Machine-learning estimates, not calculations

baddeleyite-type HfO2, extra C atom between lattice sites immediately neighbouring one Te atom in place of a host O atom by ML-HSE06 (remark: shallow levels aren't counted) => energy of the +6/+4 transition above the valence band top 1.05 eV
YF3, Zr_i in the +2 charge state, orthorhombic by ML-r2SCAN => energy barrier for diffusion (excluding formation) 1.67 eV
cuprite Cu2O, Cl_O-Re_Cu pair by ML-predicted HSE06 (remark: shallow levels aren't counted) => transition level above valence band (+2/+1) 0.03 eV
m-ZrO2, complex of In at a Zr site and a Cu_i interstitial by ML-predicted HSE06 (remark: shallow levels aren't counted) => 0/-2 level relative to the VBM 4.77 eV
zinc-blende GaAs (space group F-43m), first-neighbour pair formed by Sb at a site normally held by Ga and the Mo-on-Ga substitution by ML-predicted HSE06 => neutral-state association energy 0.81 eV
3C-SiC, substitutional N on the Si sublattice next to P substituting for Si by ML-estimated HSE06 => complex binding energy, N_Si(0) + P_Si(+1) + e⁻ → N_Si–P_Si(0) 0.57 eV
diamond, Cl interstitial as a nearest neighbour of substitutional Na on the C site by surrogate HSE06 => pair binding energy (Na_C(+1) + Cl_i(+1) → Na_C–Cl_i(+2)) 2.68 eV
β-Ga2O3, V_Ga vacancy paired with a Be_i interstitial by surrogate HSE06 => complex binding energy, v_Ga(-1) + Be_i(+2) → v_Ga–Be_i(+1) 2.66 eV
alpha-quartz SiO2 (space group P3221), Zn_Si-O_i complex by estimated HSE06 => stabilization energy of the pair in Zn_Si(0) + O_i(0) → Zn_Si–O_i(0) 2.23 eV
Al2O3 (space group R-3c), Br(i) in the +3 charge state, corundum by ML-HSE06 => rate-limiting migration barrier 2.7 eV
hafnon, HfSiO4, Mo interstitial [+1] by ML-r2SCAN => migration energy 1.02 eV
SiGe, ordered as zinc blende (the real alloy is random), first-neighbour pair formed by one Ni atom in an interstitial position and an interstitial F atom by surrogate HSE06 => pair binding energy for a Fermi level at the conduction band's bottom 0.26 eV